Machine-learning estimates for possibly hypothetical materials (not calculations):

Calculations on Rb3TaPoS3 (R3m) with ML-r2SCAN+rVV10 yield a m_e* of 1.47 m_0.
Calculations on CuPd2La (Pnma, No. 62) with ML-r2SCAN yield a predicted band gap E_g of 0.00 eV.